Estimated by a model fitted to DFT

At the estimated r²SCAN+rVV10 level, Im-3m Mo(100) on Pbca ZnSb(100) (remark: this method failed a lab check: work of separation) shows an ideal work of separation of 3.04 J/m².
According to estimated r²SCAN+rVV10, Rh(001) on PbO(001) (litharge structure) (remark: this method failed a lab check: a work of adhesion's change between two substrates) has an ideal work of separation of 1.42 J/m².
At the estimated r²SCAN+rVV10 level, CaTiO3(001) deposited on CuBr(110) shows an ideal work of separation of 0.79 J/m².
According to estimated r²SCAN+rVV10, the Ti2N(101)–Ir(001) interface (remark: this method has passed no lab check, and failed one on pairs that react) has an ideal work of separation of 4.6 J/m².
At the estimated r²SCAN+rVV10 level, BaSe3(001) deposited on CdP2(100) shows an ideal work of separation of 0.56 J/m².
According to estimated r²SCAN+rVV10, Pm-3m RuAl(100) on P3121 BeF2(10-11) (remark: this method failed a lab check: work of separation) has an ideal work of separation of 0.9 J/m².
At the estimated r²SCAN+rVV10 level, TaNi3(010) deposited on ZrSi2(021) shows an ideal work of separation of 4.52 J/m².
According to estimated r²SCAN+rVV10, YGe(010) deposited on CdSnP2(110) (remark: this method failed a lab check: work of separation) has an ideal work of separation of 1.72 J/m².
According to estimated r²SCAN+rVV10, LuPd(100) deposited on WO3(001) (remark: this method failed a lab check: work of separation) has an ideal work of separation of 2.64 J/m².
According to estimated r²SCAN+rVV10, Cu3Al(021) deposited on ZrNi3(10-10) has an ideal work of separation of 4.18 J/m².
At the estimated r²SCAN+rVV10 level, I4/mmm TiAl3(001) on Pbcn W2C(010) shows an ideal work of separation of 4.5 J/m².
According to estimated r²SCAN+rVV10, SiC(100) [F-43m] deposited on MnO2(100) has an ideal work of separation of 4.08 J/m².
At the estimated r²SCAN+rVV10 level, CoSn2(101) deposited on hexagonal Co(10-10) shows an ideal work of separation of 2.81 J/m².
According to estimated r²SCAN+rVV10, ZnSe(111)B deposited on Th2N2Te(101) has an ideal work of separation of 1.29 J/m².
According to estimated r²SCAN+rVV10, K(110) on ZnAl2O4(001) (spinel structure) (remark: this method failed a lab check: a work of adhesion's change between two substrates) has an ideal work of separation of 0.87 J/m².
At the estimated r²SCAN+rVV10 level, Pm(0001) deposited on Ag3PS4(010) (remark: this method failed a lab check: work of separation) shows an ideal work of separation of 2.74 J/m².
At the estimated r²SCAN+rVV10 level, YbIn(100) deposited on LaPd3(100) shows an ideal work of separation of 3.08 J/m².
According to estimated r²SCAN+rVV10, P42/mnm IrO2(100) on Pnnm CuSe2(101) has an ideal work of separation of 1.19 J/m².
At the estimated r²SCAN+rVV10 level, Re(10-10) deposited on LuRh2(111) shows an ideal work of separation of 4.56 J/m².
At the estimated r²SCAN+rVV10 level, Fm-3m SrSe(100) on Pa-3 RuSe2(100) shows an ideal work of separation of 0.7 J/m².
At the estimated r²SCAN+rVV10 level, Mo3B2(110) deposited on Al(110) shows an ideal work of separation of 3.78 J/m².
According to estimated r²SCAN+rVV10, Mn2Au(001) deposited on BaCl2(001) (remark: this method failed a lab check: work of separation) has an ideal work of separation of 0.52 J/m².
At the estimated r²SCAN+rVV10 level, Cr(100) deposited on Ba3P4(110) (remark: this method failed a lab check: work of separation) shows an ideal work of separation of 1.95 J/m².
According to estimated r²SCAN+rVV10, TaMoN(001) deposited on ScPdSb(100) (remark: this method failed a lab check: work of separation) has an ideal work of separation of 1.45 J/m².
At the estimated r²SCAN+rVV10 level, WC(10-10) deposited on FeNi3(110) shows an ideal work of separation of 4.4 J/m².
At the estimated r²SCAN+rVV10 level, Mo3Si(100) deposited on La2Sn2O7(100) (remark: this method failed a lab check: work of separation) shows an ideal work of separation of 1.57 J/m².
At the estimated r²SCAN+rVV10 level, TiRe(110) deposited on CuNbO3(110) (remark: this method failed a lab check: work of separation) shows an ideal work of separation of 2.86 J/m².
According to estimated r²SCAN+rVV10, TbZn(111) deposited on Rh(100) has an ideal work of separation of 4.5 J/m².
At the estimated r²SCAN+rVV10 level, MnPd(110) deposited on HfW2(110) shows an ideal work of separation of 4.04 J/m².
At the estimated r²SCAN+rVV10 level, AlAs(110) deposited on AgAlS2(101) shows an ideal work of separation of 0.71 J/m².
According to estimated r²SCAN+rVV10, Sc3InN(110) deposited on Nb3Te4(10-10) has an ideal work of separation of 1.66 J/m².
At the estimated r²SCAN+rVV10 level, MgSe2(110) deposited on TbNiSb(100) shows an ideal work of separation of 1.84 J/m².